Properties predicted by machine learning for known or invented materials:

According to an ML model of a learned potential, a-SiO$_2$–La$_2$O$_3$–Sc$_2$O$_3$ (81.7 mol% SiO$_2$, 15.4 mol% La$_2$O$_3$, 3 mol% Sc$_2$O$_3$) has a ρ of 3.43 g/cm^3.